Estimated by a model fitted to DFT

At the estimated HSE06 level, interstitial Be next to interstitial Cu in HfZrO4 (space group Pc) (an ordered alloy) shows an E_bind (Be_i⁰ + Cu_i⁺ ⇌ (Be_i–Cu_i)⁺, energy released on pairing) of 0.47 eV.
At the ML-HSE06 level, Be on In's site next to Li on In's site in bixbyite In2O3 (space group Ia-3) shows an E_bind (neutral defects, energy released on pairing) of 1.35 eV.
At the estimated HSE06 level, a pair made of a substitutional gallium impurity at the silicon site and a vanadium interstitial defect in 4H-SiC (space group P63mc) shows an E_bind (Ga_Si⁻ + vanadium_i²⁺ ⇌ (Ga_Si–vanadium_i)⁺, energy released on pairing) of 1.36 eV.
At the ML-estimated HSE06 level, C on As's site next to Ti on Ga's site in CuAu-I ordered InGaAs2 (space group P-4m2) (an ordered alloy) shows an E_bind (C_As⁻ + Ti_Ga⁺ ⇌ (C_As–Ti_Ga)⁰, energy released on pairing) of 0.41 eV.
According to ML-HSE06, the aluminum-strontium pair (Al_Ga–Sr_Ga) in GaN has an E_bind (neutral defects, energy released on pairing) of 0.13 eV.
At the ML-HSE06 level, the zinc-vacancy pair (Zn_Zr–V_Zr) in monoclinic ZrO2 (space group P21/c) shows an E_bind (Zn_Zr⁻ + V_Zr⁰ ⇌ (Zn_Zr–V_Zr)⁻, energy released on pairing) of 1.06 eV.
According to surrogate HSE06, the fluorine-nitrogen pair (F_i–N_i) in rutile SnO2 has an E_bind (neutral defects, energy released on pairing) of 2.02 eV.
At the surrogate HSE06 level, Si on La's site next to interstitial Mn in hexagonal La2O3 (space group P-3m1) shows an E_bind (EF at the CBM, energy released on pairing) of 1.1 eV.
At the ML-estimated HSE06 level, the phosphorus-beryllium pair (P_O–Be_i) in rutile GeO2 shows an E_bind (P_O³⁺ + Be_i²⁺ ⇌ (P_O–Be_i)⁵⁺, energy released on pairing) of -1.16 eV.
According to ML-HSE06, the silver-sodium pair (Ag_Zn–Na_Zn) in zinc-blende ZnS has an E_bind (EF at midgap, energy released on pairing) of -0.4 eV.
According to ML-predicted HSE06, the tin-tantalum pair (Sn_Ga–Ta_Ga) in GaAs has an E_bind (Sn_Ga⁺ + Ta_Ga²⁺ ⇌ (Sn_Ga–Ta_Ga)³⁺, energy released on pairing) of -0.56 eV.
According to ML-estimated HSE06, S on P's site next to interstitial F in zinc-blende InP (space group F-43m) has an E_bind (S_P⁺ + F_i⁻ ⇌ (S_P–F_i)⁰, energy released on pairing) of 0.49 eV.